RhCu3C (Pm-3m), Rh and Cu on each other's sites, charge: 0 by ML-r2SCAN → energy cost of swapping two nearby atoms 0.89 eV
MgCoSb6 (Pn-3, #201), Sb/Co site exchange, charge: 0 by ML-r2SCAN+rVV10 → energy cost of swapping two nearby atoms 2.92 eV
ZrPdSi (P-62c, #190), Si/Pd site exchange, charge: 0 by ML-r2SCAN → energy cost of swapping two nearby atoms 1.82 eV
Ti2Mg (I4/mmm, #139), Mg/Ti site exchange, charge: 0 by ML-r2SCAN → energy cost of swapping two nearby atoms 0.71 eV
Ba6Au3In (P2_1/m, #11), Au/In site exchange, charge: 0 by ML-r2SCAN → energy cost of swapping two nearby atoms 0.17 eV
Zr5Sn3P (P63/mcm), Sn and Zr on each other's sites, charge: 0 by ML-r2SCAN → energy cost of swapping two nearby atoms 4.04 eV
W3Se2S12 (P1, #1), W/S site exchange, charge: 0 by ML-r2SCAN+rVV10 → energy cost of swapping two nearby atoms 7.26 eV
La6TlGa5O18 (P31m), Ga and La on each other's sites, charge: 0 by ML-r2SCAN → energy cost of swapping two nearby atoms 3.14 eV
Sc2In3GaP6 (P-1, #2), Ga/Sc site exchange, charge: 0 by ML-r2SCAN+rVV10 → energy cost of swapping two nearby atoms 1.14 eV
Ti2(CN2)N2 (P-3m1, #164), C/N site exchange, charge: 0 by ML-r2SCAN → energy cost of swapping two nearby atoms 2.51 eV
LuSi2 (Fm-3m), Lu and Si on each other's sites, charge: 0 by ML-r2SCAN → energy cost of swapping two nearby atoms 3.21 eV
Ge3Se4 (P3, #143), Ge/Se site exchange, charge: 0 by ML-r2SCAN+rVV10 → energy cost of swapping two nearby atoms 1.90 eV
ZrW2O8 (P213), W and Zr on each other's sites, charge: 0 by ML-r2SCAN → energy cost of swapping two nearby atoms 2.77 eV
ZrRu6Ge6 (P6/mmm, #191), Ru/Zr site exchange, charge: 0 by ML-r2SCAN → energy cost of swapping two nearby atoms 2.29 eV
Sc4SnSiC2 (P-6m2, #187), Sc/C site exchange, charge: 0 by ML-r2SCAN → energy cost of swapping two nearby atoms 6.49 eV
Mg8PtAu2 (C2/m, #12), Au/Pt site exchange, charge: 0 by ML-r2SCAN → energy cost of swapping two nearby atoms 0.09 eV
Nb3Te (P4_2/n, #86), Te/Nb site exchange, charge: 0 by ML-r2SCAN → energy cost of swapping two nearby atoms 2.76 eV
YbAgGe (P-62m, #189), Ag/Yb site exchange, charge: 0 by ML-r2SCAN → energy cost of swapping two nearby atoms 1.77 eV
Sc2Se2S (R3, #146), S/Se site exchange, charge: 0 by ML-r2SCAN+rVV10 → energy cost of swapping two nearby atoms -0.09 eV
Li6MgTe4 (Cmcm, #63), Li/Mg site exchange, charge: 0 by ML-r2SCAN+rVV10 → energy cost of swapping two nearby atoms 0.62 eV
Sc2SbAs (P-4m2), As and Sb on each other's sites, charge: 0 by ML-r2SCAN+rVV10 → energy cost of swapping two nearby atoms -0.19 eV
boron monoselenide (R-3m, #166), B/Se site exchange, charge: 0 by ML-r2SCAN+rVV10 → energy cost of swapping two nearby atoms 4.35 eV
Hf2Nb9Tc (C2/m, #12), Nb/Tc site exchange, charge: 0 by ML-r2SCAN → energy cost of swapping two nearby atoms -0.08 eV
Ti9In4C6 (R-3m), In and Ti on each other's sites, charge: 0 by ML-r2SCAN → energy cost of swapping two nearby atoms 4.01 eV